According to ML-DFT-r2SCAN, Li2ZrZnGeO6 in #31 has a static k value of 11.2.
At the ML-r²SCAN+U, with HSE06's ε∞ level, MnV4Sn3Sb4O20 in #14 shows a static k value of 17.4.